Estimated by a model fitted to DFT

tetragonal Sr<sub>3</sub>SiO<sub>5</sub>(101) deposited on orthorhombic CaSO<sub>4</sub>(100) was studied in ML-predicted r2SCAN+rVV10, where its work of separation (WoS) equals 1.1 J m⁻².
hexagonal CuS(0001) deposited on hexagonal Hf(0001) was studied in ML-predicted r2SCAN+rVV10, where its work of separation (WoS) equals 3.7 J m⁻².